Rough figures, taken from calculations and perturbed at random.

In the approximate hybrid DFT (HSE06) description of the oxygen interstitial defect at the interface formed by GaAs on the (001) face of germanium (1.55 × 10¹⁴ atoms per square centimeter) (remark: a nearly equal site gives another shift), the E(interstitial in Ge interior) − E(main interface site) is about 0.13 eV.
This section concerns carbon substituted for arsenic or phosphorus at the interface between In₀.₅Ga₀.₅As and the InP(001) substrate (1.43 × 10¹⁴ atoms per square centimeter), whose relative energy (P site in the 2nd atomic layer of InP vs. main interface site) in approximate hybrid DFT (HSE06) is about 0.10 eV.
If approximate hybrid DFT (HSE06) is used for Li as an interstitial at the interface of GaAs on Ge(001) (1.55×10¹⁴ per cm²), the resulting E(interstitial in Ge interior) − E(main interface site) is about 0.13 eV.
In the approximate hybrid DFT (HSE06) description of Tl in place of Ge or Si at the interface of Si0.5Ge0.5 on Si(110) (1.19×10¹⁴ per cm²) (remark: the alloy is an ordered stand-in), the relative energy (Ge site in the 2nd atomic layer of Si₀.₅Ge₀.₅ vs. main interface site) is 0.04 eV.
Result for Sb in place of As or P at the interface of In0.5Ga0.5As on InP(001) (1.43×10¹⁴ per cm²), approximate hybrid DFT (HSE06) level, dopant energy on the P sublattice deep inside InP, relative to the primary interface site: 0.06 eV.
Property: E(interstitial in Ge interior) − E(main interface site); system: interstitial Cl at the Ge/Si₀.₂₅Ge₀.₇₅(001) interface (1.59 × 10¹⁴ atoms per square centimeter) (remark: another sort of site lies lower; the alloy is an ordered stand-in); approximate hybrid DFT (HSE06) value: about 0.1 eV.
The relative energy (Ga site in the 2nd atomic layer of In₀.₅Ga₀.₅P vs. main interface site) that approximate DFT (r2SCAN) assigns to Cd substituting for Al, Ga or In at the In₀.₅Al₀.₅P/In₀.₅Ga₀.₅P(001) interface (1.55 × 10¹⁴ atoms per square centimeter) is about 0.0 eV.
We report the approximate hybrid DFT (HSE06) relative energy when substituting for Ge in the bulk-like region of Ge (main interface site = 0) for antimony occupying Ge or Si lattice sites at the interface of germanium on (001)-oriented silicon (1.69 × 10¹⁴ atoms per square centimeter) as about 0.1 eV.
Evaluating the relative energy when substituting for Ge in the bulk-like region of Ge (main interface site = 0) for Sb_Ge at the GaAs/Ge(110) heterointerface (1.46 × 10¹⁴ atoms per square centimeter) with approximate DFT (r2SCAN) gives about 0.06 eV.
We consider B in place of Ga or In at the interface of In0.5Ga0.5As on InP(001) (1.43×10¹⁴ per cm²), for which the approximate DFT (r2SCAN) energy of the In-site substitutional defect in the first atomic layer on the InP side, relative to the primary interface site is 0.0 eV.
The entry for C in place of Ge or Si at the interface of Si0.5Ge0.5 on Ge(001) (1.55×10¹⁴ per cm²) (remark: the alloy is an ordered stand-in) records the approximate DFT (r2SCAN) dopant energy on the Si sublattice deep inside Si₀.₅Ge₀.₅, relative to the primary interface site as 0.1 eV.
With approximate DFT (r2SCAN), the dopant energy on the In sublattice deep inside In₀.₅Al₀.₅As, relative to the primary interface site for Si in place of Al or In at the interface of In0.5Al0.5As on InP(001) (1.43×10¹⁴ per cm²) is 0.27 eV.
For cadmium substituted for aluminum or gallium at the interface between Al₀.₅Ga₀.₅As and the GaAs(001) substrate (1.56 × 10¹⁴ atoms per square centimeter), the relative energy for Ga-site substitution in the fourth GaAs atomic layer (main interface site = 0) expected from approximate DFT (r2SCAN) is 0.00 eV.
Question: For N_Ge at the GaAs/Ge(110) heterointerface (1.46 × 10¹⁴ atoms per square centimeter), what is the relative energy when replacing Ge in the 4th Ge atomic layer (main interface site taken as zero) in approximate DFT (r2SCAN)? Answer: 0.30 eV.
